Predictions of a model fitted to DFT for materials that may not exist

We ran ML-r2SCAN on tetragonal Ba₂Na₃Sr in P4/mmm, no. 123 and found that its width of the hyperbolic frequency range is 0.000 eV. When monoclinic Al₄La₃Zr₂ in C2/m, no. 12 is calculated with ML-r2SCAN, the ε1 at 633 nm is -1.2. We ran ML-r2SCAN on rhombohedral Ba₃Pb₄ in R3̄m, no. 166 and found that its net magnetization is 0.000 μB/atom. When Sr2VInBSbO10 in P-1 is calculated with ML-HSE06, the refractive index is 1.84.